# Neural-network predictions for possibly hypothetical materials

Ti6RhZn5 (space group Immm) by ML-r²SCAN → bulk modulus 131 GPa
Sr2Ag5Ni5 (space group Pmmm) by ML-r²SCAN → bulk modulus 92 GPa
Ni6GeMoS8 (space group C2/c) by ML-r²SCAN → bulk modulus 85 GPa
Pt2BaP2 (space group I4/mmm) by ML-r²SCAN → bulk modulus 95 GPa
NbCo7Te32Pd16 (space group C2/m) by ML-r²SCAN → bulk modulus 64 GPa
BeCo2ScB2 (space group P6/mmm) by ML-r²SCAN → bulk modulus 198 GPa
Mo3FeSm3O11 (space group Pm-3n) by ML-r2SCAN+U → bulk modulus 198 GPa
AgCrVZr2N2 (space group R3) by ML-r²SCAN → bulk modulus 165 GPa
Hf3Se (space group I-4) by ML-r²SCAN → bulk modulus 130 GPa
Fe2Gd2Cl (space group P63/mmc) by ML-r²SCAN → bulk modulus 59 GPa
RuNi3Sb3 (space group P3m1) by ML-r2SCAN+rVV10 → bulk modulus 147 GPa
SmIn6N7 (space group P-6) by ML-r²SCAN → bulk modulus 136 GPa
Na8W3Se9S3 (space group P-1) by ML-r2SCAN+rVV10 → bulk modulus 20.7 GPa
KBeAs (space group P-6m2) by ML-r²SCAN → bulk modulus 40.8 GPa
Zn4CdO5 (space group Pna21) by ML-r²SCAN → bulk modulus 138 GPa
Bi4Ag6Cd3Y15 (space group I-42m) by ML-GGA-PBEsol → bulk modulus 65 GPa